Estimates, from a fitted model

Each compound, then its ML-estimated band gap [eV]
Al0.8Mn0.2N (aluminum manganese nitride): 3.65
SrS0.95Pd0.05: 3.49
Mg3Se2O: 4.20
TbCeSe3 (terbium cerium selenide): 1.07
Ba3Bi1.7Sb0.3TeO9: 2.40
LaTeO3F (No. 190): 4.27
AgZn2InSe4 (silver zinc indium selenide): 1.42
Zn0.75Co0.25Cu2Cl6: 2.58
Ni2AsN3: 1.67
GaTe0.56Se0.44: 1.62
B2PAs0.85Bi0.15: 1.71
Pb0.42Al0.58O2: 2.68
CrGaNiO4 (chromium gallium nickel oxide): 3.11
Sr4Mn6AgSb7: 0.56
CaTi3Cr2O10 (calcium titanium chromium oxide): 1.91
W0.95Mo0.05S2 (tungsten molybdenum sulfide): 2.08